{"compound": "Y3AlTiS7", "space_group": "P63", "method": "ML-r²SCAN", "bulk modulus B_0 [GPa]": 67}
{"compound": "sillenite Bi₁₂GeO₂₀", "system": "(301)-oriented surface, from the bulk band edges", "method": "ML-HSE", "ionization potential [eV]": 6.0}